According to ML-r²SCAN, Ca3Ga2O6 (Pmc21) has a hole density of states mass of 6 m_e. According to ML-r²SCAN, AsCF7O (P21/m) has a hole density of states mass of 24 m_e. At the ML-r²SCAN level, BiCo2HfO6 (R3) shows a hole density of states mass of 5 m_e. According to ML-r2SCAN+rVV10, Cl6ILi (C2/m) has a hole density of states mass of 4 m_e. At the ML-r²SCAN level, B4K3NaNi6O16Zn2 (R-3) shows a hole density of states mass of 10 m_e. At the ML-r2SCAN+rVV10 level, AsKS4Sr (P21/m) shows a hole density of states mass of 2.3 m_e. According to ML-r2SCAN+U, Ba4CoO30Ta10 (Imm2) has a hole density of states mass of 4 m_e. According to ML-r²SCAN, C2Sr (C2/c) has a hole density of states mass of 8 m_e. According to ML-r2SCAN+rVV10, C28H24MgN18 (P-1) has a hole density of states mass of 11 m_e. At the ML-r2SCAN+rVV10 level, LaYH2I4 (P-6m2) shows a hole density of states mass of 2.6 m_e. At the ML-r²SCAN level, K2O9Sb2Zn3 (Cm) shows a hole density of states mass of 6 m_e. According to ML-r2SCAN+rVV10, As2Cs4O5 (Cm) has a hole density of states mass of 3.8 m_e.